Estimates, from a fitted model

Columns: ML-estimated band gap [electronvolts]; ML-estimated volume per atom [Å³]; ML-estimated bulk modulus K [GPa]
MgSc₂Te₄, 1.2 30.0 44.4
Sb1.8Bi0.2S3, 1.5 24.4 30.5
ZrS₀.₇Se₁.₃, 1.3 24.2 37.0
ErS₁.₉₆O₀.₀₄, 2.1 19.64 91
TlGaS₀.₄Te₁.₆, 1.1 29.1 24.2
KTbTe₃Zn, 1.7 33.0 23.2
Zn4HgBi6Te2Se12, 0.71 27.3 39.5
InS₂, 2.0 22.3 52
Cu₂.₀₉Cd₀.₀₈Zn₀.₉₈Ge₀.₉₅Se₄, 1.4 21.8 67
CsCl₀.₉₆Br₀.₀₄, 8.0 35.8 18.0
Mg2GeS4, 3.2 20.5 56
AgAlMg₂Se₄, 2.9 24.9 55
Hf0.9Fe0.1S2, 1.7 22.0 45.7
Na2Si4Pd5O14, 2.3 12.66 75
Na0.2K0.8AsS2, 2.3 26.5 16.9
CuAlGe₀.₄Sn₀.₆Te₄, 0.73 29.7 33.7
Na0.48K0.02GePb1.75S4, 2.1 24.7 32.3
SrTi₀.₈₇Zr₀.₁₃O₃, 3.2 12.09 165
Mn₀.₁₃TePb₀.₈₇, 0.43 32.3 38.7
CsAl₀.₂₅Rh₀.₇₅O₂, 1.7 19.07 52
BeLiSb2Yb, 0.40 22.3 49.6
Al₂H₁₂N₃O₁₂Sb₃, 4.1 10.35 31.6
Cd₅GaInTe₈, 1.4 32.8 33.5
CdClO₂Sm, 3.8 17.10 87